Properties predicted by machine learning

rubidium sodium lead bromide Rb<sub>4</sub>Na<sub>2</sub>Pb<sub>3</sub>Br<sub>18</sub> (space group No. 129) by ML-r2SCAN+rVV10 → E<sub>f</sub> -1.21 eV/atom
rubidium copper zirconium telluride Rb<sub>2</sub>Cu<sub>2</sub>ZrTe<sub>4</sub> (space group No. 21) by ML-hybrid DFT (HSE06) → predicted electronic band gap 1.89 eV
Tm<sub>2</sub>OS<sub>2</sub> (space group No. 14) by ML-DFT (r2SCAN) → r2SCAN electronic dielectric constant 5.76
Mg<sub>3</sub>O<sub>2</sub>S (space group No. 71) by ML-DFT (r2SCAN) (remark: without LO-TO splitting) → highest-frequency Γ mode without LO–TO splitting 532 cm^-1
SrMnSbO6 (space group P-31c) by ML-r2SCAN+U (remark: without LO-TO splitting) → highest-frequency Γ mode without LO–TO splitting 669 cm^-1
HfPGeOx glass (Hf:P:Ge = 83:10:7) by ML-r2SCAN+rVV10 (remark: a learned potential made the glass) → dens. 8.26 g/cm^3
Ir (111)/LaGaO<sub>3</sub> (100) interface by ML-r2SCAN+rVV10 with HSE06 band edges → n-SBH 2.50 eV
InPO<sub>4</sub>·H<sub>2</sub>O (space group No. 2) by ML-r2SCAN+rVV10 → E<sub>f</sub> -1.90 eV/atom
I-4 ZnAl2Se4(001) on P31c Si3N4(10-10) by ML-r2SCAN+rVV10 (remark: this method failed a lab check) → ideal work of separation (W<sub>sep</sub>) 1.68 J/m2
Si<sub>3</sub>SnGe<sub>4</sub>Se<sub>12</sub>S<sub>4</sub> (space group No. 1) by ML-DD-r2SCANH with spin-orbit coupling → predicted electronic band gap 2.81 eV
NdYOS<sub>2</sub> (space group No. 1) by ML-hybrid DFT (HSE06) → ε<sub>∞</sub> 5.32
Pt (space group P63/mmc), dilute Cr solute by ML-DFT (r2SCAN) → enthalpy of solution from the pure element -1.41 eV
Sb (0001)/B-terminated TiB<sub>2</sub> (0001) interface by ML-r2SCAN+rVV10 (remark: this method failed a lab check) → separation work 1.43 J/m2
amorphous Hf58Ti42 oxide by ML-r2SCAN with HSE06's shift (remark: a learned potential made the glass; this method failed a lab check) → predicted E<sub>Tauc</sub> 4.22 eV
amorphous Se-Ge-Si (39 at.% Ge and 12 at.% Si, balance Se) by ML-r2SCAN+rVV10 (remark: a learned potential made the glass) → elastic modulus (E) 29.7 GPa
CeCaGeO(101) (space group No. 129) by ML-DFT (r2SCAN) → work function Φ 2.93 eV
Mg-Ir-Cu-Sn compound MgIrCuSn (space group No. 216), (331) facet by ML-DFT (LDA) → work function Φ 4.32 eV
Cd2ZnAs6 (space group F222), at 300 K by ML-r2SCAN+rVV10 → κ<sub>L</sub> (isotopically pure) 2.48 W/(m·K)
V<sub>2</sub>Cd<sub>3</sub>GeI<sub>6</sub>O<sub>25</sub> (space group No. 19) by ML-DFT (r2SCAN) → r2SCAN electronic dielectric constant 4.09
IrO<sub>2</sub> (110)/single-layer Bi<sub>2</sub>Te<sub>3</sub> by ML-r2SCAN+rVV10 with HSE06 band edges (remark: this method failed a lab check) → n-SBH -0.32 eV
silver rhodium oxide AgRhO<sub>2</sub> (space group No. 194) by ML-r2SCAN+U and HSE06 → ε<sub>∞</sub> 7.70
amorphous B2O3 on monolayer WSe2 by ML-r2SCAN with hybrid band edges (remark: a learned potential made the glass; this method failed a lab check) → electron barrier from WSe<sub>2</sub> into B<sub>2</sub>O<sub>3</sub> 2.89 eV
MnPtIn (space group P63/mmc), (0001) surface by ML-DFT (r2SCAN) → work function Φ 3.90 eV
Bi<sub>4</sub>Ge<sub>3</sub>O<sub>12</sub> (100)/Ca<sub>3</sub>V<sub>2</sub>O<sub>8</sub> (201) stack by ML-r2SCAN+rVV10 (remark: this method failed a lab check) → ideal work of separation (W<sub>sep</sub>) 1.11 J/m2
amorphous Zn-Se-As (23 at.% Se and 21 at.% As, balance Zn) by ML-DFT (r2SCAN) (remark: a learned potential made the glass) → zero-frequency dielectric constant 15.8
Cu<sub>3</sub>Ga<sub>4</sub>PS<sub>6</sub>(100) (space group No. 2) by ML-r2SCAN+rVV10 → E<sub>surf</sub> 0.73 J/m2
ScAg<sub>4</sub>/N-terminated diamond (100) interface by ML-r2SCAN with HSE06 band edges (remark: this method failed a lab check) → n-SBH 3.41 eV
gallium hafnium vanadium oxide GaHf<sub>2</sub>VO<sub>8</sub> (space group No. 121) by ML-DFT (r2SCAN) (remark: without LO-TO splitting) → highest-frequency Γ mode without LO–TO splitting 845 cm^-1
Zn-Cr-Ga compound Zn<sub>2</sub>CrGa (space group No. 12) by ML-DFT (r2SCAN) → Drude plasma frequency 3.64 eV
Cd(NH3)2Cl2 (space group C2/m) by ML-r2SCAN+rVV10 → hole effective mass 1.92 m_0
cobalt gallium germanide CoGaGe (space group No. 129) by ML-DFT (r2SCAN) → predicted electronic band gap 0.00 eV
Sc-Pd-Pt compound Sc<sub>3</sub>PdPt<sub>2</sub> (space group No. 123) by ML-DFT (r2SCAN) → Drude plasma frequency 6.44 eV